SnCd/HfO<sub>2</sub> | ML-r2SCAN (remark: a learned potential made the glass; this method failed a lab check) | effective work function: 4.0 eV
crystalline V3Ta on amorphous HfO2 | ML-r2SCAN (remark: a learned potential made the glass; this method failed a lab check) | effective work function: 3.8 eV
crystalline NbYC<sub>2</sub>/HfO<sub>2</sub>, with 4.5 O/nm² at the interface | ML-r2SCAN (remark: a learned potential made the glass; this method failed a lab check) | effective work function: 3.5 eV
Ti<sub>3</sub>Sn/ZrO<sub>2</sub>, with 7 O/nm² at the interface | ML-r2SCAN (remark: a learned potential made the glass; this method failed a lab check) | effective work function: 3.7 eV
GaZr/ZrO<sub>2</sub>, with 2 O/nm² at the interface | ML-r2SCAN (remark: a learned potential made the glass; this method failed a lab check) | effective work function: 3.8 eV
crystalline Hf<sub>3</sub>VN<sub>4</sub>/ZrO<sub>2</sub> | ML-r2SCAN (remark: a learned potential made the glass; this method failed a lab check) | effective work function: 3.5 eV
Nb<sub>3</sub>Y/ZrO<sub>2</sub> | ML-r2SCAN (remark: a learned potential made the glass; this method failed a lab check) | effective work function: 3.6 eV
Cd<sub>3</sub>Be/SiO<sub>2</sub> | ML-r2SCAN (remark: a learned potential made the glass; this method failed a lab check) | effective work function: 3.8 eV